We used a machine-learned model to estimate what the named method would give for every value below; these are not calculations or measurements. Some random noise has been added.

[ML-predicted r2SCAN] The segregation energy (minimum dopant energy over interface sites minus its energy within the semiconductor) for aluminum at an interstitial site at the junction of Y5Ge3 (Mn5Si3 type) and Si(111) (remark: an idealized interface) is about -2.9 eV.
In the case of the (Sb(Al)–Zr(Al)) defect complex in θ-Al2O3 (C2/m), the association energy (neutral defects, energy released on pairing) from ML-predicted HSE06 is 0.8 eV.
Here the binding energy (positive if they attract) (between neutral defects) for a vacancy of O next to Cu on Ga's site in β-Ga2O3 (C2/m) is given by ML-predicted HSE06 as about 3.9 eV.
With ML-predicted r2SCAN, the solute segregation energy (energy with the dopant at its preferred interface site less that with it in the semiconductor) for zinc on the Si sublattice at the boundary between Si(110) and a film of Pd (remark: an idealized interface) is -2.0 eV.
The binding energy (positive if they attract) (between neutral defects) that ML-predicted HSE06 assigns to Ni on Ga's site next to interstitial Ag in wurtzite GaN (P63mc) is 2.8 eV.
In the case of P on Si's site next to interstitial Ni in zinc-blende SiGe (F-43m, an ordered alloy), the binding energy of the complex (neutral pair from neutral constituents, energy cost of separating the pair) from ML-predicted HSE06 is about 0.4 eV.
ML-predicted r2SCAN+rVV10 | a film of Rh(001) on ZrSiO4(101) (zircon type) with chlorine at a coverage of 0.19 ML at the interface (remark: this method failed a lab check: a work of adhesion's change between two substrates) | relaxed interfacial work of separation | 0.94 J/m2
ML-predicted HSE06 predicts the association energy for neutral pair from neutral constituents (energy released on pairing) for the La$_\text{Si}$–Ti$_\text{Si}$ pair in Si (elemental silicon) to be 2.6 eV.
